Machine-learning estimates, not calculations

{"formula": "cubic MgAl2O4(100) grown on rhombohedral CuGaO2(01-12)", "xc": "ML-predicted r²SCAN+rVV10", "work of interfacial separation [J m-2]": 1.85}
{"formula": "tetragonal Mo3B2(100) grown on tetragonal CdSnAs2(100)", "xc": "ML-predicted r²SCAN+rVV10", "remark": "this method failed a lab check: work of separation", "work of interfacial separation [J m-2]": 2.25}
{"formula": "tetragonal Ta5Si3(110) grown on tetragonal CdSnAs2(110)", "xc": "ML-predicted r²SCAN+rVV10", "remark": "this method failed a lab check: work of separation", "work of interfacial separation [J m-2]": 2.58}
{"formula": "P42/mnm SnO2(100) on R-3c GaF3(01-12)", "xc": "ML-predicted r²SCAN+rVV10", "work of interfacial separation [J m-2]": 1.21}
{"formula": "trigonal Sb2Te(0001) grown on orthorhombic NiSb2(010)", "xc": "ML-predicted r²SCAN+rVV10", "work of interfacial separation [J m-2]": 0.51}
{"formula": "P-4m2 InGaSb2(100) [zincblende (110)] on I-42d AgInS2(101)", "xc": "ML-predicted r²SCAN+rVV10", "work of interfacial separation [J m-2]": 0.74}
{"formula": "hexagonal PtSb(10-10) grown on rhombohedral Sb2Te3(0001)", "xc": "ML-predicted r²SCAN+rVV10", "remark": "this method failed a lab check: work of separation", "work of interfacial separation [J m-2]": 0.32}
{"formula": "cubic Cu2O(111) grown on SiC(111)B [F-43m]", "xc": "ML-predicted r²SCAN+rVV10", "work of interfacial separation [J m-2]": 3.11}